In place of calculations or measurements, all entries below give a machine-learned model's estimate of what the named method would yield. Some random noise has been added.

In the surrogate r²SCAN description of a substitutional Mg atom at the TaIr₃/Si(110) interface (remark: an idealized interface), the segregation energy per dopant atom is -3.2 eV.
What does surrogate r²SCAN give for the segregation energy per atom (most stable interface position minus a position inside the semiconductor) of Ta at an interstitial site at the interface between BaSi and Ge(111) (remark: an idealized interface)? -3.16 eV.
Density functional theory with surrogate r²SCAN puts the solute segregation energy (energy with the dopant at its preferred interface site less that with it in the semiconductor) for a single Cl interstitial at the boundary between Ge(110) and a film of NiSi (remark: an idealized interface) at about -2.16 eV.
For N at an interstitial site at the interface of RhSn₂ (relaxed from COD 1523795) on Si(001) (remark: an idealized interface), we find the surrogate r²SCAN segregation energy (negative when the best interface site is more stable than a site inside the semiconductor) to be about -1.96 eV.
In surrogate r²SCAN, the segregation energy (energy change on moving the dopant from inside the semiconductor to its most stable interface site) associated with the Nb interstitial at the interface of Si(001) with an overlayer of CuAl (remark: an idealized interface) is about -1.69 eV.
Surrogate r²SCAN dopant segregation energy (positive if the dopant prefers the semiconductor interior to every interface site) for an extra Ni atom between lattice sites placed at the Ti₂AlN-on-Si(001) interface (remark: an idealized interface): about -1.7 eV.
Density functional theory with surrogate r²SCAN puts the interfacial segregation energy (energy at the preferred interface site, taking the semiconductor interior as zero) for a single Nb interstitial at the interface between a-Si₀.₆Ca₀.₄O₁.₁₆N₀.₂₉ and SiGe(001) (remark: an idealized interface; a learned potential made the glass) at -1.6 eV.
